# Surrogate-model predictions for real and hypothetical materials (not simulated directly)

We ran ML-HSE06 hybrid DFT on hexagonal AuMnS2 in P6_3/mmc, No. 194 and found that its estimated band gap is 0.1 eV.
When tetragonal NBO4 in I-4, No. 82 is calculated with ML-GW (G₀W₀@HSE06), the estimated band gap is 8.5 eV.
We ran ML-HSE06 hybrid DFT on hexagonal Sc7B8O3 in P-6m2, No. 187 and found that its estimated band gap is 0.0 eV.
When orthorhombic beryllium ferrite (BeFe2O4) in Pnma, No. 62 is calculated with ML-HSE06 hybrid DFT, the estimated band gap is 2.9 eV.
We ran ML-HSE06 hybrid DFT on LiGe3N4 in Pbca and found that its estimated band gap is 4.0 eV.
When orthorhombic Na5Zr2InTe4Se3 in Pnma, No. 62 is calculated with ML-HSE06+D3, the estimated band gap is 1.1 eV.
When monoclinic Na2Pa2ZrSe6 in C2/m, No. 12 is calculated with ML-HSE06 hybrid DFT, the estimated band gap is 0.0 eV.
When Li8Sc7In22P21Se16 in Imm2 is calculated with ML-HSE06 hybrid DFT, the estimated band gap is 1.6 eV.
When Mn2TeSe3 in Cm is calculated with ML-HSE06 hybrid DFT, the estimated band gap is 0.0 eV.
When rhombohedral InNb3MnBr11 in R32, No. 155 is calculated with ML-HSE06 hybrid DFT, the estimated band gap is 1.2 eV.
We ran ML-HSE06 hybrid DFT on trigonal Rb2Na4Be2O5 in P-3m1, No. 164 and found that its estimated band gap is 3.8 eV.
We ran ML-HSE06 hybrid DFT on monoclinic SiICl2 in C2/m, No. 12 and found that its estimated band gap is 4.9 eV.
When monoclinic Ba2H2ThSe5 in C2/m, No. 12 is calculated with ML-HSE06 hybrid DFT, the estimated band gap is 2.5 eV.
When Na3Rb(SeO4)Te in Pmc21 is calculated with ML-HSE06 hybrid DFT, the estimated band gap is 3.6 eV.
We ran ML-HSE06 hybrid DFT on orthorhombic PdZnCdSi4BN8 in Pmn2_1, No. 31 and found that its estimated band gap is 1.3 eV.
When monoclinic Ti18S19 in Cm, No. 8 is calculated with ML-HSE06 hybrid DFT, the estimated band gap is 0.0 eV.
We ran ML-HSE06 hybrid DFT on tetragonal CaSi2P2 in I4/mmm, No. 139 and found that its estimated band gap is 0.0 eV.
We ran ML-HSE06 hybrid DFT on orthorhombic LuNb14AsSe22 in Amm2, No. 38 and found that its estimated band gap is 0.0 eV.
We ran ML-HSE06 hybrid DFT on monoclinic calcium samarium oxyborate (Ca4SmO(BO3)3) in Cm, No. 8 (remark: 4f levels left out) and found that its estimated band gap is 6.2 eV.
We ran ML-HSE06 hybrid DFT on triclinic C9H20Br2N2O5Pt in P-1, No. 2 and found that its estimated band gap is 3.9 eV.
We ran ML-QSGW on triclinic C7H12AgBrN2O7S in P-1, No. 2 and found that its estimated band gap is 6.0 eV.
When orthorhombic Be12Al14O33 in Cmme, No. 67 is calculated with ML-G0W0 with spin-orbit coupling, the estimated band gap is 9.0 eV.
When orthorhombic Mn2BiAs in Pca2_1, No. 29 is calculated with ML-HSE06 hybrid DFT, the estimated band gap is 0.0 eV.
We ran ML-HSE06 hybrid DFT on orthorhombic GeReTe4 in Cmmm, No. 65 and found that its estimated band gap is 0.0 eV.